A fitted model's guesses for real and hypothetical materials.

According to an ML model of a dielectric-dependent hybrid+SOC, the interface of YxBi1−xScO3 (x = 0.5) with BaZrxSn1−xO3 (x = 0.5), pseudomorphic on SrTiO3(001) (remark: this method failed a lab check) has an electron barrier from the first layer into the second of 1.05 eV.

According to ML-r2SCAN meta-GGA, SrSbAu2Sc2 (space group C2/m) has a predicted band gap of 0.00 eV.

At the ML-r2SCAN meta-GGA level, a (11-20)-oriented surface of hexagonal Gd2FeAl3 (space group P6_3/mmc, hexagonal) shows a surface energy of 1.39 J/m².

At the ML-r2SCAN meta-GGA level, rhombohedral Sr2ZrSnO6 (space group R3, rhombohedral) (at 300 K) shows an isotopically pure lattice thermal conductivity of 3.9 W/(m K).